Machine-learning estimates, not calculations

Within ML-predicted hybrid DFT (HSE06), Lu on Si's site next to Na on Si's site in β-Si3N4 (P63/m) is found to have an E_bind (energy cost of separating the pair) for Fermi level at the conduction band minimum of -1.28 eV.